# Learned estimates of DFT results for materials that may not exist

Formula  Space group  System  Method  Remark  Result
amorphous As51Si10S21Te18  -  -  ML-r2SCAN+D3  a learned potential made the glass  ΔE_form -0.05 eV atom⁻¹
La2MgO2Se2  P-4m2, No. 115  N_Se center  an ML model of the study of a defect (r2SCAN, against HSE06's band edges)  further charges may be stable  defect formation energy E_f (EF at midgap, most favorable chemical potentials) 2.06 eV
ZnAl4O7  P2_1/m, No. 11  -  ML-HSE06  -  predicted bandgap 5.30 eV
Mg6AgSn5  Cmmm, No. 65  neutral V_Sn center, Sn-rich  ML-r2SCAN  -  E_f 0.30 eV